Estimates, from a fitted model

ML-estimated fundamental band gap [electronvolts]:
Cs3Sb0.21I1.79Cl9 is 2.04
RbB2Te6 is 1.40
InCuSn0.6Ge0.4Se4 is 1.20
Sm0.94Zr0.06N is 1.47
Zn0.84Mn0.16S is 3.49
Zn0.7Mg0.3Se is 3.10
Cu2Sr2B4O10 is 2.66
K2Cd(GeSe3)2 is 2.19